1. NaGaSb4 (space group Pnma), Na and Sb on each other's sites, charge: 0: ML-r2SCAN+rVV10 swap energy ΔE_swap for two nearby atoms 1.5 eV